formula, space group, method, remark, predicted band-gap energy [eV]
Sc5Ag3IrO12, "P63/mmc, #194", ML-HSE06 hybrid DFT, -, 1.41
SrRu2Si2, Fddd, ML-HSE06 hybrid DFT, -, 0.00
Y2MgAl4Zn7N2O22, "Cmcm, #63", ML-HSE06 hybrid DFT, -, 3.79
MgFe3As12O33, "P-1, #2", ML-HSE06 hybrid DFT, -, 1.26
TbZnAsO, P4/nmm, ML-DD-r2SCANH, 4f levels left out, 1.93
(H3O)ScMo2O8·2H2O, "P1, #1", ML-HSE06 hybrid DFT, -, 5.24
Zn3Cd4O6(OH)Cl, "P-1, #2", ML-G0W0 with spin-orbit coupling, -, 2.60
BaSrHgSn, "F-43m, #216", ML-HSE06 hybrid DFT, -, 0.31